RT ML-estimated index of refraction of Sr3AlH6I3O15: 1.80